Estimated by a model fitted to DFT

film of hexagonal Ta2AlC(0001) on hexagonal GaN(11-20) by ML-r2SCAN+rVV10 (remark: this method failed a lab check: work of separation) => W_sep 3.37 J m⁻²